These calculated values have been blurred a little, so none is exact.

System: single-layer WSSe (S side down)/TaSe₂; functional: approximate r2SCAN+rVV10; energy per unit area to separate the interface into unrelaxed slabs: 0.01 J/m^2.
Within approximate r2SCAN+rVV10, the energy per unit area to separate the interface into unrelaxed slabs for single-layer SnSe/As (0001) comes to 0.07 J/m^2.
We report the approximate r²SCAN work per unit area to separate the interface without relaxation for crystalline W3AlN4 on amorphous Al2O3 with 7 O/nm² between them (remark: a learned potential made the glass) as 2.98 J/m^2.
With the approximate r²SCAN functional, the work per unit area to separate the interface without relaxation for a Mn gate on a-Al₂O₃ (remark: a learned potential made the glass) works out to about 2.2 J/m^2.
Here the work per unit area to separate the interface without relaxation for a crystalline AlNi gate on a-Al₂O₃ (remark: a learned potential made the glass) is given by approximate r²SCAN as about 3.0 J/m^2.
Using approximate r²SCAN, we find that the work per unit area to separate the interface without relaxation for a crystalline W₃TiN₄ gate on a-ZrO₂ (remark: a learned potential made the glass) is about 2.73 J/m^2.
